Machine-learned estimates follow: all values approximate what the named method would give, and none is a calculation or measurement. Some random noise has been added.

In the case of an interstitial Fe atom at the Sc3Si5 (AlB2 type with ordered vacancies)/Si(001) interface (remark: an idealized interface), the dopant segregation energy from estimated r2SCAN is -1.9 eV.
Entry for NiAl(110) in contact with ZrC(001) (rock salt structure) across an interface containing B at a dose of 1.2e15 cm^-2 (remark: not checked against measurements): estimated r2SCAN work of adhesion (energy per area to part the interface into relaxed surfaces, leaving the impurity where the energy is lower) = about 2.60 J/m2.
Based on estimated r2SCAN, the dopant segregation energy (best interface site relative to the semiconductor interior, negative if the interface is preferred) for a single Mo interstitial where ZrNi3 meets Si(001) (remark: an idealized interface) is estimated at -2.41 eV.
For the defect binding energy (pair and separate parts all uncharged, positive means bound) of the first-neighbour pair formed by substitutional Li on the Sc site and one Cl atom in place of a host O atom in bixbyite Sc2O3, estimated HSE06 yields 5.9 eV.
For a single Cl atom replacing O and an extra S atom between lattice sites on neighbouring sites in BeO (P63mc), the pair binding energy (neutral charge states, negative if unbound) at the estimated HSE06 level of theory is 4.4 eV.
Next is the Pt interstitial trapped by the vacancy-centred C2V cluster in Ge, where estimated HSE06 puts the incremental binding energy (separate cluster and interstitial minus the combined complex, all neutral) at 3.8 eV.
If estimated r2SCAN is used for an interstitial Ru atom at the junction of CoSi and Ge(001) (remark: an idealized interface), the resulting bulk-to-interface transfer energy (dopant energy at the best interface site minus that in the semiconductor) is -2.7 eV.
Note on the V_W defect adjacent to Sn at a site normally held by W in bulk 2H-WS2: defect binding energy (pair and separate parts all uncharged, positive means bound) with estimated HSE06 is 0.85 eV.
The table lists the estimated r2SCAN+rVV10 relaxed separation work for CuZn(110) on rock salt-type ZrN(001) with a sheet density of 1.3e15 S atoms per cm² trapped beneath the film (remark: this method has passed no lab check, and failed one on pairs that react) as 1.5 J/m2.
In estimated r2SCAN, the work of separation (relaxed, with the impurity staying on whichever surface gives the lower energy) associated with Cu(111) on N-ended tungsten carbide-type TaN(10-12) with Al impurities at 7.8e14 cm⁻² trapped beneath the film (remark: not checked against measurements) is 2.1 J/m2.
Going by estimated r2SCAN, the minimum segregation energy (interface minus semiconductor interior, at the most favourable site) for a substitutional Te atom at the boundary between Ge(110) and a film of Zr3Si2 (remark: an idealized interface) should be -2.4 eV.
The entry for the Mo interstitial directly beside Y on the Al sublattice in wurtzite AlN records the estimated HSE06 neutral-state binding energy as 0.6 eV.
The estimated HSE06 data give the pair binding energy (neutral charge states, negative if unbound) for the 1NN complex of the Cu_i defect with the Zr interstitial in cuprite Cu2O as 1.48 eV.
Property: interface segregation energy (lowest-energy interface site minus semiconductor bulk site); system: one Zn atom in place of a host Si atom at the Si(001) face beneath a layer of amorphous Y0.8Sr0.2O1.4 (remark: an idealized interface; a learned potential made the glass); estimated r2SCAN value: -0.2 eV.
Method: estimated HSE06; property: defect-pair binding energy; structure: a single Ge vacancy next to one Ru atom in place of a host Ge atom in SiGe (remark: all defects neutral); value: 2.27 eV.
Method: estimated HSE06; property: neutral-state binding energy; structure: Sb at a site normally held by O and a single La vacancy in adjacent positions in the LaAlO3 lattice; value: 7.3 eV.
